# A fitted model's guesses for materials that may not exist (not simulated directly)

MoAlLaCaO$_{6}$ (C2/c, no. 15)
functional: ML-r2SCAN+U
modulus of rigidity (G): 88 GPa

TiCrMgS$_{4}$ (P$\bar{3}$m1, no. 164)
functional: ML-r2SCAN
modulus of rigidity (G): 36 GPa

Mg2Ni6Si5 (Pm-3)
functional: ML-r2SCAN
modulus of rigidity (G): 76 GPa

Al$_{5}$LaSb (P4/mmm, no. 123)
functional: ML-r2SCAN+rVV10
modulus of rigidity (G): 29 GPa

Sr$_{2}$YSe (R$\bar{3}$m, no. 166)
functional: ML-r2SCAN+rVV10
modulus of rigidity (G): 11 GPa

AgSc$_{11}$H$_{2}$O$_{5}$ (P2/m, no. 10)
functional: ML-r2SCAN
modulus of rigidity (G): 58 GPa

AgCu$_{12}$Mg$_{2}$Ce$_{2}$S$_{16}$ (P4/mmm, no. 123)
functional: ML-r2SCAN
modulus of rigidity (G): 31 GPa

Sn$_{2}$Fe$_{3}$PdMg$_{3}$ (P$\bar{6}$2m, no. 189)
functional: ML-r2SCAN
modulus of rigidity (G): 34 GPa

Al$_{2}$BeGeN$_{4}$ (I$\bar{4}$2m, no. 121)
functional: ML-r2SCAN
modulus of rigidity (G): 141 GPa

F$_{2}$Si (P$\bar{6}$2m, no. 189)
functional: ML-r2SCAN
modulus of rigidity (G): 7 GPa

RbCs$_{2}$P (Cmcm, no. 63)
functional: ML-r2SCAN+rVV10
modulus of rigidity (G): 6 GPa

Bi$_{2}$CuDyO$_{8}$ (C2/c, no. 15)
functional: ML-r2SCAN
modulus of rigidity (G): 55 GPa

YO$_{4}$ (Pmn2$_{1}$, no. 31)
functional: ML-r2SCAN+rVV10
modulus of rigidity (G): 39 GPa

GaONH$_{2}$ (Pna2$_{1}$, no. 33)
functional: ML-r2SCAN
modulus of rigidity (G): 24 GPa

NiFeP$_{6}$ (Pna2$_{1}$, no. 33)
functional: ML-r2SCAN
modulus of rigidity (G): 118 GPa

K7RbV16Te24 (P-1)
functional: ML-r2SCAN+rVV10
modulus of rigidity (G): 17 GPa